Machine-learning estimates, not calculations

Q: What does surrogate r2SCAN+rVV10 give for silver indium selenide (101) [I4̄2d]/ceria (110) [Fm3̄m]?
A: The interface separation energy is 0.54 J m-2.

Q: What does surrogate r2SCAN+rVV10 give for calcium sulfate (010) [Cmcm]/lithium zinc nitride (100) [F4̄3m]?
A: The interface separation energy is 0.47 J m-2.

Task: estimate the surrogate r2SCAN+rVV10 result for molybdenum monocarbide (112̄0) [P6̄m2]/RbLuO₂ (0001) [R3̄m] (remark: this method failed a lab check: work of separation).
Answer: interface separation energy 0.46 J m-2

Q: What does surrogate r2SCAN+rVV10 give for P-421c Pd4S(001) on Fm-3m BaF2(111) (remark: this method failed a lab check: work of separation)?
A: The interface separation energy is 0.69 J m-2.

Task: estimate the surrogate r2SCAN+rVV10 result for palladium (001) on lanthanum scandate (010) (remark: this method failed a lab check: a work of adhesion's change between two substrates).
Answer: work of interfacial separation per unit area 1.52 J m-2

Q: What does surrogate r2SCAN+rVV10 give for niobium carbide (100) [Fm3̄m]/IrGe₄ (101̄1) [P3₁21]?
A: The interface separation energy is 1.77 J m-2.

Q: What does surrogate r2SCAN+rVV10 give for Hf₃Al₃C₅ (0001) [P6₃/mmc]/TmTl (111) [Pm3̄m]?
A: The interface separation energy is 2.39 J m-2.

Q: What does surrogate r2SCAN+rVV10 give for chromium (110) on dimolybdenum nitride (101) (remark: this method has passed no lab check, and failed one on pairs that react)?
A: The work of interfacial separation per unit area is 4.6 J m-2.

Task: estimate the surrogate r2SCAN+rVV10 result for Pd₂B (010) [Pnnm]/Sr₄As₂O (001) [I4/mmm] (remark: this method failed a lab check: work of separation).
Answer: interface separation energy 1.96 J m-2

Q: What does surrogate r2SCAN+rVV10 give for zirconium monosilicide (111) [Cmcm]/tantalum diboride (0001) [P6/mmm]?
A: The interface separation energy is 4.2 J m-2.

Q: What does surrogate r2SCAN+rVV10 give for Pnma Cr3C2(001) on Pnma CaZrO3(010) (remark: this method failed a lab check: work of separation)?
A: The interface separation energy is 2.24 J m-2.

Q: What does surrogate r2SCAN+rVV10 give for magnesium bismuthate (101) [P4₂/mnm]/Mg₂PN₃ (100) [Cmc2₁]?
A: The interface separation energy is 2.41 J m-2.

Task: estimate the surrogate r2SCAN+rVV10 result for cobalt (111) [Fm3̄m]/LaPb₃ (111) [Pm3̄m].
Answer: interface separation energy 2.46 J m-2

Task: estimate the surrogate r2SCAN+rVV10 result for P4/mbm Ta3B2(110) on P63/m Nb3S4(11-20).
Answer: interface separation energy 3.14 J m-2

Q: What does surrogate r2SCAN+rVV10 give for R-3m Ti8C5(01-12) on F-43m CuI(100) (remark: this method failed a lab check: work of separation)?
A: The interface separation energy is 1.23 J m-2.

Task: estimate the surrogate r2SCAN+rVV10 result for ErMg (111) [Pm3̄m]/tungsten diboride (0001) [P6₃/mmc].
Answer: interface separation energy 4.3 J m-2

Task: estimate the surrogate r2SCAN+rVV10 result for ZrPtGe (001) [Pnma]/thallium (101̄1) [P6₃/mmc].
Answer: interface separation energy 1.74 J m-2

Task: estimate the surrogate r2SCAN+rVV10 result for CuRhO₂ (101̄4) [R3̄m]/boron nitride (0001) [P6₃/mmc].
Answer: interface separation energy 0.31 J m-2

Task: estimate the surrogate r2SCAN+rVV10 result for Fm-3m Pb(100) on Cmcm TiSi2(010).
Answer: interface separation energy 1.7 J m-2

Task: estimate the surrogate r2SCAN+rVV10 result for Pm-3m LaB6(111) on P-3m1 CaMg2N2(0001) (remark: this method failed a lab check: work of separation).
Answer: interface separation energy 1.24 J m-2

Q: What does surrogate r2SCAN+rVV10 give for TiAl(101) on CaF2(110) (fluorite structure) (remark: this method failed a lab check: a work of adhesion's change between two substrates)?
A: The work of interfacial separation per unit area is 0.62 J m-2.

Q: What does surrogate r2SCAN+rVV10 give for Nb₃Se₄ (112̄0) [P6₃/m]/iridium oxide (101) [P4₂/mnm]?
A: The interface separation energy is 1.73 J m-2.

Q: What does surrogate r2SCAN+rVV10 give for copper (100) [Fm3̄m]/mercuric fluoride (100) [Fm3̄m] (remark: this method failed a lab check: work of separation)?
A: The interface separation energy is 2.2 J m-2.

Task: estimate the surrogate r2SCAN+rVV10 result for PtSb (101̄1) [P6₃/mmc]/gallium antimonide (110) [F4̄3m] (remark: this method failed a lab check: work of separation).
Answer: interface separation energy 1.39 J m-2

Q: What does surrogate r2SCAN+rVV10 give for zirconium digermanide (010) [Cmcm]/Hf₅Al₃N (101̄0) [P6₃/mcm]?
A: The interface separation energy is 3.37 J m-2.

Q: What does surrogate r2SCAN+rVV10 give for strontium hafnate (001) [Pnma]/cesium chloride (110) [Pm3̄m]?
A: The interface separation energy is 0.83 J m-2.

Q: What does surrogate r2SCAN+rVV10 give for PdCu₃ (110) [Pm3̄m]/silicon (110) [Fd3̄m] (remark: this method failed a lab check: work of separation)?
A: The interface separation energy is 3.14 J m-2.

Q: What does surrogate r2SCAN+rVV10 give for AlTi₄N₃ (0001) [P6₃/mmc]/Ti₃AlN (110) [Pm3̄m]?
A: The interface separation energy is 3.99 J m-2.

Task: estimate the surrogate r2SCAN+rVV10 result for carbon (0001) [P6₃/mmc]/ScAlN₂ (010) [Pmc2₁] [wurtzite (10-10)] (remark: this method failed a lab check: work of separation).
Answer: interface separation energy 0.58 J m-2

Task: estimate the surrogate r2SCAN+rVV10 result for tellurium (101̄0) [P3₁21]/GST124 (0001) [R3̄m].
Answer: interface separation energy 0.24 J m-2

Q: What does surrogate r2SCAN+rVV10 give for NbRuSb (110) [F4̄3m]/copper indium telluride (110) [I4̄2d]?
A: The interface separation energy is 1.96 J m-2.

Task: estimate the surrogate r2SCAN+rVV10 result for PrMg₂ (110) [Fd3̄m]/barium calcium tungstate (112) [I4/m] (remark: this method failed a lab check: work of separation).
Answer: interface separation energy 2.07 J m-2